Estimates for ideal, clean interfaces

Calculations on the Fm-3m Pt(111)/Fm-3m LaH2(111) interface with ML-r²SCAN+rVV10 yield a work of separation of 3.7 J/m².
Calculations on the P-62m Pd2Si(10-10)/P4_12_12 Ti5Si4(001) interface with ML-r²SCAN+rVV10 yield a work of separation of 3.9 J/m².
With ML-r²SCAN+rVV10, we obtain for the P6_3/mmc Os(10-10)/Fm-3m LaMg3(100) interface a work of separation of 3.4 J/m².
Calculations on the NbB(010)–RuAl(110) interface with ML-r²SCAN+rVV10 (remark: this method has passed no lab check, and failed one on pairs that react) yield a work of separation of 4.5 J/m².
With ML-r²SCAN+rVV10, we obtain for the Ta2O5(100)–Ni(111) interface (remark: this method failed a lab check: a work of adhesion's change between two substrates) a work of separation of 1.2 J/m².
Calculations on Fm-3m TbTe(100) on Cmcm BaPd(010) with ML-r²SCAN+rVV10 yield a work of separation of 0.7 J/m².
Calculations on the baddeleyite-structured ZrO2(001)–Os(0001) interface with ML-r²SCAN+rVV10 (remark: this method failed a lab check: a work of adhesion's change between two substrates) yield a work of separation of 1.7 J/m².
Calculations on the TiSi-ended Ti5Si3(10−11)–Os(0001) interface with ML-r²SCAN+rVV10 (remark: this method has passed no lab check, and failed one on pairs that react) yield a work of separation of 4.2 J/m².
With ML-r²SCAN+rVV10, we obtain for P63/m Ba4Ta2O9(0001) on Fm-3m HfO2(111) a work of separation of 0.4 J/m².
Calculations on Pm-3m TbHg(100) on Fd-3m LaRu2(100) with ML-r²SCAN+rVV10 yield a work of separation of 3.4 J/m².
With ML-r²SCAN+rVV10, we obtain for the R-3m B6P(10-11)/F-43m ZnTe(110) interface a work of separation of 1.4 J/m².
With ML-r²SCAN+rVV10, we obtain for the Fm-3m Co(110)/Pnma TlF3(101) interface (remark: this method failed a lab check: work of separation) a work of separation of 2.7 J/m².
With ML-r²SCAN+rVV10, we obtain for the Fm-3m Cu(110)/Pm-3m AuZn(111) interface a work of separation of 2.8 J/m².
Calculations on Cmcm YSi(001) on Fm-3m HfB12(100) with ML-r²SCAN+rVV10 yield a work of separation of 3 J/m².
With ML-r²SCAN+rVV10, we obtain for Pa-3 PdAs2(100) on Pm-3m CsPbBr3(100) (remark: this method failed a lab check: work of separation) a work of separation of 0.5 J/m².
Calculations on the Ima2 Sr2In2O5(100)/F-43m ZnTe(110) interface with ML-r²SCAN+rVV10 yield a work of separation of 1.6 J/m².
Calculations on the R-3 Pd20Te7(11-20)/I4/mcm Nb5Ge3(211) interface with ML-r²SCAN+rVV10 yield a work of separation of 3.4 J/m².
With ML-r²SCAN+rVV10, we obtain for P6/mmm TaB2(10-11) on P63/mmc SrAgP(10-10) (remark: this method failed a lab check: work of separation) a work of separation of 0.8 J/m².
Calculations on the Immm V3B4(001)/P4/mmm BaNb4O6(100) interface with ML-r²SCAN+rVV10 yield a work of separation of 6 J/m².
With ML-r²SCAN+rVV10, we obtain for the Pm-3n Nb3Au(111)/P6_3/mmc Sm(0001) interface a work of separation of 3.1 J/m².
Calculations on the Pnma TiB(001)/Pm-3m RbCaF3(110) interface with ML-r²SCAN+rVV10 (remark: this method failed a lab check: work of separation) yield a work of separation of 1.4 J/m².
Calculations on the Pm-3n V3Sn(100)/Pm-3m AuZn(100) interface with ML-r²SCAN+rVV10 yield a work of separation of 3 J/m².
With ML-r²SCAN+rVV10, we obtain for the I4/mcm CuAl2(211)/R-3m RbNdS2(10-14) interface (remark: this method failed a lab check: work of separation) a work of separation of 0.8 J/m².
Calculations on the Ti-ended Ti2AlC(0001)–Sr(001) interface with ML-r²SCAN+rVV10 (remark: this method has passed no lab check, and failed one on pairs that react) yield a work of separation of 1.7 J/m².